Machine-learning estimates for real and hypothetical materials.

## fcc Cu (100)/tetragonal TiH2 (101) junction
ML-r²SCAN+rVV10 results
remark: this method failed a lab check
work of separation: 2.47 J/m^2

## RbK3(NO3)4 in R32, rhombohedral, Pm-on-K substitution
ML-r²SCAN with HSE06 band edges results
remark: further charges may be stable; 4f levels left out
acceptor ionization energy (-1/0): 4.77 eV

## matlockite-type PbBrF (001) on cubic C (110)
ML-r²SCAN+rVV10 with HSE06 band edges results
E_v(PbBrF) - E_v(C): -0.46 eV

## Tl(0001) on TiC(110) (rock salt structure)
ML-r²SCAN+rVV10 results
remark: this method failed a lab check
work of separation: 1.89 J/m^2

## amorphous Hf61Ti32Si7 oxide
ML-r²SCAN+rVV10 results
remark: a learned potential made the glass
elastic modulus (E): 135 GPa

## YRhTe in F-43m, cubic
ML-DFT-HSE06 results
high-frequency dielectric constant ε_∞: 13.4

## amorphous Si18.4Y12.3Sc10.2O36N23
an ML model of a learned potential results
mass per unit volume: 3.88 g/cm³

## P41212 SiO2(001) on R3m InSe(0001), fit 2
ML-r²SCAN+rVV10 results
remark: this method failed a lab check
work of separation: 0.56 J/m^2

## Ba6Te2Se3S in C2/m, monoclinic, calculated at 300 K
ML-r²SCAN+rVV10 results
κ_lat without phonon-isotope scattering: 3.6 W/m·K

## KBaYPt3 in P-62m
ML-DFT-r2SCAN results
predicted E_gap: 0.00 eV

## K0.5Na0.5Ta0.5Nb0.5O3/KNb0.25Sb0.75O3 heterojunction, strained to YScO3 (001)
an ML model of a dielectric-dependent hybrid with spin–orbit coupling results
remark: this method failed a lab check
E_c(KNb0.25Sb0.75O3) - E_c(K0.5Na0.5Ta0.5Nb0.5O3): -0.61 eV

## C9H10NO9Sm in P-1, triclinic, neutral missing Sm atom, Sm-rich regime
ML-DFT-r2SCAN results
formation energy: 12.97 eV

## amorphous hafnium-bismuth-tellurium (38 at.% Hf, 32 at.% Bi and 30 at.% Te)
ML-DFT-r2SCAN results
remark: a learned potential made the glass
dielectric constant κ (static): 23.5

## FrLi2P in Pmmn, orthorhombic, missing P atom
ML-DD-RSH-CAM results
remark: further charges may be stable
transition level ε(0/+1) measured from the VBM: 1.68 eV

## Cl dissolved in Ta at 400 K
ML-DFT-r2SCAN results
grain boundary segregation free energy: -1.91 eV

## amorphous iron-cobalt-boron (58 at.% Fe, 19 at.% Co and 23 at.% B)
ML-DFT-r2SCAN results
remark: a learned potential made the glass
density (d): 7.52 g/cm³